Estimates, from a fitted model

# ML-estimated formation enthalpy [eV/atom]; ML-estimated highest optical mode frequency [cm⁻¹]; ML-estimated thermal conductivity [W m⁻¹ K⁻¹]
Bi0.4Sb0.6 is -0.03 130 11.1
IrO0.285S1.615 is -0.50 586 10.6
TbCr13 is 0.08 378 13.3
Fe3PbO is -0.36 429 5.6
MoSb2O7 is -1.68 919 2.67
Y2Rb3Br9 is -2.17 205 0.63
TmBe3Zn2Pd9 is -0.62 426 42.9
NiTe6 is -0.08 195 12.0
Sn2BeBF9 is -2.78 1063 1.01
Mn2Si is -0.33 417 9.2
Na3Hg11 is -0.21 135 26.8
Al2Ir (space group Fm-3m) is -0.80 350 68
Zn0.69Cd0.31O (space group Fm-3m) is -1.60 450 4.62
RuCa6Ba3O11 is -2.91 598 2.20
B3S8 is -0.41 997 4.83
HN3 is 0.43 3565 3.22
WBaO3 is -2.59 554 42.8
Cs2Pr2Ho6S13 is -2.27 353 1.03
Eu2OCl2 is -2.96 312 1.55
K5BSe4 (space group Pbca) is -1.12 795 0.96
GePd3 is -0.49 231 3.82
Na2H2SO5 is -1.72 2733 1.55
VSbZn7O12 is -1.88 829 2.72
ScAs0.25N0.75 is -1.84 489 12.0
sulfur tetrachloride (space group C2/c) is -0.30 531 1.39
Sn5Y6 is -0.84 194 3.49
samarium oxyfluoride is -4.18 467 4.87
BaH4SO6 (space group C2/c) is -1.75 2920 1.14
MoLi (space group Fm-3m) is 0.21 410 39.8
KCl0.06Br0.94 is -2.05 133 2.75
Cs2AgAuF0.3Cl5.7 is -1.27 374 0.61
NaP3H2O8 is -2.13 2199 1.77